All results below come from a machine-learned surrogate that estimates what the named method would give; none is a calculation or measurement. Some random noise has been added.

In surrogate r²SCAN, the segregation energy associated with interstitial molybdenum at the Si(111) face beneath a layer of ErBi (relaxed from COD 1539423) (remark: an idealized interface) is -1.5 eV.
Density functional theory with surrogate r²SCAN puts the interface segregation energy (lowest-energy interface site minus semiconductor bulk site) for platinum at an interstitial site at the interface that Si(110) forms with NiSi2 (fluorite type) (remark: an idealized interface) at about -1.21 eV.
Q: What is the surrogate r²SCAN solute segregation energy (energy with the dopant at its preferred interface site less that with it in the semiconductor) for an extra tungsten atom between lattice sites at the interface of Si(110) with an overlayer of Re (hcp) (remark: an idealized interface)? A: -2.5 eV.
The surrogate r²SCAN segregation energy for a substitutional zinc atom at the boundary between Ge(001) and a film of Cr (bcc) (remark: an idealized interface) is about -0.7 eV.
For reference, the surrogate r²SCAN interface segregation energy for TiN on Si(110) with one arsenic atom in place of a host Si atom at the interface (remark: an idealized interface) is -1.0 eV.
Turning to the nickel interstitial at the interface of Cu on Si(001) (remark: an idealized interface), the surrogate r²SCAN interfacial segregation energy (energy at the preferred interface site, taking the semiconductor interior as zero) amounts to about -1.1 eV.
The predicted dopant segregation energy (positive if the dopant prefers the semiconductor interior to every interface site) for the a-Al2O3/Si3Ge(001) heterointerface hosting the H_i defect (remark: an idealized interface; a learned potential made the glass), using surrogate r²SCAN, is -1.07 eV.
The short answer is that the surrogate r²SCAN segregation energy per atom (most stable interface position minus a position inside the semiconductor) for tin on a host lattice site at the plane of contact between a-La0.6Sc0.4O1.5 and SiGe(001) (remark: an idealized interface; a learned potential made the glass) is -0.8 eV.
Evaluating the interface segregation energy for a single arsenic atom replacing Ge at the plane of contact between Ni2Ge (Co2Si type) and Ge(110) (remark: an idealized interface) with surrogate r²SCAN gives -1.23 eV.
Modelling an extra copper atom between lattice sites at the interface between FeCo2Si and Si(110) (remark: an idealized interface) with surrogate r²SCAN, one finds that the segregation energy (minimum dopant energy over interface sites minus its energy within the semiconductor) is about -2.23 eV.
The surrogate r²SCAN number for the segregation energy (best interface site versus semiconductor bulk, negative values favour pile-up) of the zinc interstitial in the interfacial region of Hf5Si3 (Mn5Si3 type)/Ge(001) (remark: an idealized interface) is -2.4 eV.
The surrogate r²SCAN value of the interface segregation energy for the a-PrYO3/Ge(001) interface with nitrogen occupying one Ge site (remark: an idealized interface; a learned potential made the glass) is -2.3 eV.
For the best-site segregation energy of the scandium interstitial at the interface of Ge(001) with an overlayer of Bi (remark: an idealized interface), surrogate r²SCAN yields -1.5 eV.
